## Au4GeBa2Ga (I4/mmm)
ML-r²SCAN+rVV10 results
remark: probably metallic, and in good metals electrons carry most of the heat
glass limit of κ_lat: 0.353 W/(m K)